Learned estimates of DFT results for real and hypothetical materials (not first-principles results)

Calculations on Sr4As2Se (space group Fd-3m) with ML-HSE06 yield an ion-clamped dielectric constant of 4.8.
Calculations on lithium manganese oxide (space group P213) with ML-HSE06 yield an ion-clamped dielectric constant of 5.3.
Calculations on Ge3MoO6 (space group Cc) with ML-HSE06 yield an ion-clamped dielectric constant of 4.4.
Calculations on CsCr(SO4)2 (space group C2/m) with ML-HSE06 yield an ion-clamped dielectric constant of 2.6.
Calculations on Hf2ZrTi3Te2O6 (space group Fdd2) with ML-HSE06 yield an ion-clamped dielectric constant of 10.
With ML-r²SCAN, we obtain for Ba3Ge2Al6O16 (space group P-1) an ion-clamped dielectric constant of 2.8.
With ML-HSE06, we obtain for Mg12Se3SO8 (space group C2/m) an ion-clamped dielectric constant of 4.1.
Calculations on BaSrTaNb2AsO12 (space group P21/c) with ML-r2SCAN and HSE06 yield an ion-clamped dielectric constant of 4.0.
Calculations on KLiSi5Ge5O21 (space group C2/m) with ML-r²SCAN yield a r2SCAN electronic dielectric constant of 2.6.
With ML-HSE06, we obtain for CuAsSe2 (space group P3m1) an ion-clamped dielectric constant of 18.
With ML-r²SCAN, we obtain for Hf3CoPbO9 (space group P-1) a r2SCAN electronic dielectric constant of 5.4.
With ML-r²SCAN, we obtain for SrSnGeO5 (space group P-1) an ion-clamped dielectric constant of 3.5.